Estimated by a model fitted to DFT

| compound | symmetry | system | functional | remark | result |
|---|---|---|---|---|---|
| ferroelectric orthorhombic HfO2 | - | Lu_Hf–Lu_Hf | ML-hybrid DFT (HSE06) | - | binding energy for Lu_Hf[0] + Lu_Hf[0] -> (Lu_Hf–Lu_Hf)[0] (positive if bound) 0.73 eV |
| AsGa | - | Al_Ga–S_As | estimated hybrid DFT (HSE06) | - | binding energy for Al_Ga[0] + S_As[+] -> (Al_Ga–S_As)[+] (positive if bound) 0.07 eV |
| AlAs | - | Ag_Al–Al_i | ML-estimated hybrid DFT (HSE06) | shallow levels aren't counted | (+/−) level relative to the valence band maximum 1.57 eV |
| AlN | - | Hf_Al–Be_i | ML-hybrid DFT (HSE06) | - | binding energy for Hf_Al[−] + Be_i[0] -> (Hf_Al–Be_i)[−] (positive if bound) 1.21 eV |
| 4H-CSi | - | P_C–v_Si | estimated hybrid DFT (HSE06) | - | binding energy for neutral defects (positive if bound) 4.29 eV |
| hexagonal La2O3 | - | interstitial tantalum diffusion, 3+ charge state | surrogate DFT (r2SCAN) | - | migration barrier 1.7 eV |
| bixbyite In2O3 | - | Cl_O–v_In | ML-estimated hybrid DFT (HSE06) | shallow levels aren't counted | (0/2−) level relative to the valence band maximum 1.79 eV |
| zinc-blende InP | F-43m | interstitial Fe next to interstitial N | ML-hybrid DFT (HSE06) | - | binding energy for Fe_i[+] + N_i[−] -> (Fe_i–N_i)[0] (positive if bound) 1.15 eV |
| α-Al2O3 | R-3c | C on O's site next to interstitial O | ML-predicted hybrid DFT (HSE06) | shallow levels aren't counted | (+/0) level relative to the valence band maximum 3.27 eV |
| Si | - | interstitial cobalt diffusion, 1- charge state | surrogate hybrid DFT (HSE06) | - | migration barrier 0.48 eV |
| rutile O2Ti | - | W_Ti–Zn_Ti | ML-hybrid DFT (HSE06) | - | binding energy for W_Ti[+] + Zn_Ti[2−] -> (W_Ti–Zn_Ti)[−] (positive if bound) 0.28 eV |
| tetragonal O2Zr | - | interstitial gallium diffusion, 3+ charge state | surrogate DFT (r2SCAN) | - | migration barrier 1.98 eV |